# ML estimates for real and hypothetical materials

| crystal | space group | case | functional | energy of formation [eV] |
|---|---|---|---|---|
| CaThN2 | I4/mcm | neutral N vacancy, N-rich | ML-r2SCAN | 3.4 |
| Cu₃Ga₄PS₆ | R3 | neutral V_Cu defect, Cu-rich | ML-r2SCAN | 0.5 |
| titanium orthosilicate | P2₁/c | neutral V_O defect, O-rich | ML-r2SCAN | 5.2 |
| ZnNi₂O₄ | C2/m | neutral V_Zn defect, Zn-rich | ML-r2SCAN | 4.4 |